(3-1-21) AlMg2SbO6 surface (space group R-3, rhombohedral); ML-r²SCAN; γ_surf: 1.76 J m-2
AgZrO5As (space group C2/c, monoclinic), arsenic vacancy; ML-r2SCAN with HSE06 band edges (remark: further charges may be stable); (1+/0) thermodynamic transition level above the valence band edge: 0.85 eV